Machine-learning estimates, not calculations

* polar orthorhombic HfO2, N at an interstitial site in the first coordination shell of the Al-on-Hf substitution: ML-estimated HSE06 (remark: shallow levels aren't counted) thermodynamic charge transition level (-1/-2) from the valence band 3.08 eV
* α-Al2O3, nearest-neighbour configuration of an extra C atom between lattice sites and Re at a site normally held by Al: estimated HSE06 (remark: shallow levels aren't counted) +1/0 thermodynamic level (from VBM) 4.11 eV